# Learned estimates of DFT results for possibly hypothetical materials (not simulated directly)

With ML-r2SCAN with spin–orbit coupling, we obtain for K$_{5}$Sr$_{2}$GaSb$_{2}$N$_{2}$ (P$\bar{1}$, No. 2) a valence-band spin-splitting energy of 0.00 meV.
Calculations on CdHg$_{2}$SbI$_{4}$ (C2/m, No. 12) with ML-r2SCAN with spin–orbit coupling yield a valence-band spin-splitting energy of 0.00 meV.
Calculations on Si$_{64}$C (Cmm2, No. 35) with ML-r2SCAN with spin–orbit coupling yield a valence-band spin-splitting energy of 0.02 meV.
Calculations on Sr$_{2}$YF$_{7}$ (strontium yttrium fluoride) (R$\bar{3}$, No. 148) with ML-r2SCAN with spin–orbit coupling yield a valence-band spin-splitting energy of 0.00 meV.
With ML-r2SCAN with spin–orbit coupling, we obtain for Sr$_{2}$Cr$_{2}$Si$_{2}$O$_{9}$ (Pna2$_{1}$, No. 33) a valence-band spin-splitting energy of 0.02 meV.
Calculations on AgAuIn$_{2}$S$_{4}$ (silver gold indium sulfide) (I$\bar{4}$, No. 82) with ML-r2SCAN with spin–orbit coupling yield a valence-band spin-splitting energy of 4.25 meV.
Calculations on Sr$_{2}$PtHfO$_{6}$ (strontium platinum hafnium oxide) (C2/m, No. 12) with ML-r2SCAN with spin–orbit coupling yield a valence-band spin-splitting energy of 0.00 meV.
With ML-r2SCAN with spin–orbit coupling, we obtain for Na$_{6}$OS$_{2}$ (P$\bar{3}$m1, No. 164) a valence-band spin-splitting energy of 0.00 meV.
Calculations on Ca2Se3O8 (C2/c) with ML-r2SCAN with spin–orbit coupling yield a valence-band spin-splitting energy of 0.00 meV.
With ML-r2SCAN with spin–orbit coupling, we obtain for LuAlF6 (R-3) a valence-band spin-splitting energy of 0.00 meV.
Calculations on C10H14Br2Ni (P-1) with ML-r2SCAN with spin–orbit coupling yield a valence-band spin-splitting energy of 0.00 meV.
Calculations on MgAlTeClO$_{5}$ (C2/m, No. 12) with ML-r2SCAN with spin–orbit coupling yield a valence-band spin-splitting energy of 0.00 meV.
With ML-r2SCAN with spin–orbit coupling, we obtain for K3As (P63cm) a valence-band spin-splitting energy of 0.02 meV.
With ML-r2SCAN with spin–orbit coupling, we obtain for CaMgC3 (P21/m) a valence-band spin-splitting energy of 0.00 meV.
Calculations on Rb$_{2}$Li$_{2}$ThO$_{4}$ (rubidium lithium thorium oxide) (Pbam, No. 55) with ML-r2SCAN with spin–orbit coupling yield a valence-band spin-splitting energy of 0.00 meV.
Calculations on KCa(CO$_{3}$)F (P$\bar{6}$2m, No. 189) with ML-r2SCAN with spin–orbit coupling yield a valence-band spin-splitting energy of 0.01 meV.